Estimates from a network trained on simulations for known or invented materials (not simulated directly)

[ML-DFT-r2SCAN] Al1 Bi4 O12 Sc3 in Pna21, No. 33, (210) slab, from the bulk band edges: ionization energy = 6.10 eV
[ML-DFT-r2SCAN] B3 O6 Sc1 in C2/c, No. 15, (110) slab, from the bulk band edges: ionization energy = 8.00 eV
[ML-DFT-HSE06] TbTiO3Cl in C2/m, (401) surface, from the bulk band edges (remark: 4f levels left out): ionization energy = 8.20 eV
[ML-r2SCAN+rVV10] Ba3 Cd4 Se9 Zn2 in Cc, No. 9, (010) slab, from the bulk band edges: ionization energy = 5.39 eV
[ML-DFT-r2SCAN] gadolinium oxyfluoride (GdOF) in P4/nmm, No. 129, (101) slab, from the bulk band edges: ionization energy = 6.38 eV
[ML-DFT-HSE06] Ca2 O6 Os1 Sc1 in P21/c, No. 14, (11-3) slab, from the bulk band edges: ionization energy = 5.88 eV
[ML-r2SCAN+rVV10] C1 Cl1 F5 Sn1 Y2 in R3m, No. 160, (0001) slab, from the bulk band edges: ionization energy = 6.88 eV
[ML-DFT-HSE06] weberite-type Na2MgCrF7, (110) slab, from the bulk band edges: ionization energy = 8.13 eV
[ML-r2SCAN+rVV10] zirconium trisulfide (ZrS3) in P21/m, No. 11, (001) slab, from the bulk band edges: ionization energy = 6.32 eV
[ML-DFT-HSE06] rubidium auride oxide (Rb3AuO) in Pnma, No. 62, (112) slab, from the bulk band edges: ionization energy = 2.60 eV
[ML-r2SCAN+U] Cd1 Co4 O7 in Pnnm, No. 58, (101) slab, from the bulk band edges: ionization energy = 5.65 eV
[ML-DFT-r2SCAN] Mn2 Sb2 Sr1 in P21/m, No. 11, (001) slab, from the bulk band edges: ionization energy = 4.04 eV
[ML-DFT-r2SCAN] Ba1 Ge2 Mg1 O11 V2 in Pmn21, No. 31, (110) slab, from the bulk band edges: ionization energy = 8.11 eV
[ML-r2SCAN+rVV10] germanium disulfide (GeS2) in Ibam, No. 72, (110) slab, from the bulk band edges: ionization energy = 6.50 eV
[ML-DFT-r2SCAN] As10 Bi1 Cs6 In6 in P-1, No. 2, (1-10) slab, from the bulk band edges: ionization energy = 3.35 eV
[ML-r2SCAN+rVV10] Ag2 Ge1 Hg1 Se4 in I-42m, No. 121, (001) slab, from the bulk band edges: ionization energy = 5.06 eV
[ML-DFT-r2SCAN] K3TlPa2Te6 in C2/m, (100) surface, from the bulk band edges: ionization energy = 3.49 eV
[ML-DFT-r2SCAN] strontium pyrovanadate (Sr2V2O7) in C2/m, No. 12, (100) slab, from the bulk band edges: ionization energy = 7.11 eV
[ML-DFT-HSE06] scandium phosphate (ScPO4) in Cmcm, No. 63, (010) slab, from the bulk band edges: ionization energy = 9.63 eV
[ML-r2SCAN+U] Fr1 O18 P6 V1 Zn1 in P1, No. 1, (211) slab, from the bulk band edges: ionization energy = 7.25 eV
[ML-DFT-HSE06] Cu1 Li1 O2 in Pna21, No. 33, (210) slab, from the bulk band edges: ionization energy = 7.25 eV
[ML-DFT-HSE06] BaSr(CO3)2 in C2/c, (31-2) surface, from the bulk band edges: ionization energy = 6.82 eV
[ML-r2SCAN+rVV10] Al1 Co1 S7 Sm3 in P63, No. 173, (11-20) slab, from the bulk band edges (remark: 4f levels left out): ionization energy = 4.18 eV
[ML-r2SCAN+U] BaCaCrF7 in P2/c, (111) surface, from the bulk band edges: ionization energy = 7.13 eV